A fitted model's guesses for known or invented materials (not simulated directly)

We ran ML-r2SCAN on Rb3SmF6 (space group P21/c) (at 300 K) and found that its lattice contribution to thermal conductivity in the isotopically pure limit is 0.6 W m⁻¹ K⁻¹.
We ran ML-r²SCAN+rVV10 with HSE06 band edges on C2/m As2Te3(100) on I-4 Cu2ZnSnS4(100) and found that its valence band discontinuity ΔEv (positive if higher in As2Te3) is 0.7 eV.
When a (101)-oriented surface of In2SnTe (space group I-42d, #122) is calculated with ML-r²SCAN+rVV10, the ionization potential (IP) is 4.6 eV.
We ran ML-r2SCAN on BiPt3Sr4 (space group Pmm2, #25) and found that its G is 21 GPa.
When Ba2Br6InK (space group R3, #146) is calculated with ML-r²SCAN+rVV10, the electron effective mass m* is 1.1 m0.
We ran ML-r2SCAN on LaMo4O3 (space group Immm, #71) and found that its estimated band-gap energy is 0.0 eV.
When melt-quenched amorphous Co63B14Hf23 is calculated with ML-r2SCAN (remark: a learned potential made the glass), the formation energy is -0.1 eV/atom.
When glassy Si0.66Ta0.24Al0.1O1.237N0.556 is calculated with ML-r2SCAN (remark: a learned potential made the glass), the estimated bandgap with tail states is 2.5 eV.
We ran ML-r²SCAN+rVV10 on a (201)-oriented surface of BaS3Te (space group Pnma, #62) and found that its specific surface energy is 0.4 J/m².
When melt-quenched amorphous Zr46Ni41Ti13 is calculated with ML-r2SCAN (remark: a learned potential made the glass; the modulus is about 15% above a fully relaxed glass's), the Young modulus is 83 GPa.
When glassy Nb6Ga58Te36 is calculated with ML-r²SCAN+rVV10 (remark: a learned potential made the glass), the Young modulus is 49 GPa.
We ran ML-r²SCAN+rVV10 on K6O2IBr (space group P4/mmm) (remark: without LO-TO splitting) and found that its highest-frequency Γ mode without LO–TO splitting is 318 cm^-1.